CaZrO3/Ba0.5Pb0.5HfO3 heterojunction, strained to Ba0.5Pb0.5TiO3 (001); an ML model of a dielectric-dependent hybrid + SOC (remark: this method failed a lab check); conduction-band edge of the second layer above that of the first layer: -1.36 eV
In3 Nb3 O15 Pb1 Zr1 (space group P-1); ML-r²SCAN+U; hole mass: 3.4 m0
Cl6 Ni1 Pb1 Rb2 (space group Fm-3m); ML-r²SCAN+U+rVV10; hole mass: 0.81 m0
Ni solute in Rh at 550 K; ML-DFT (r2SCAN); segregation free energy at grain boundaries (ΔF_seg): -0.20 eV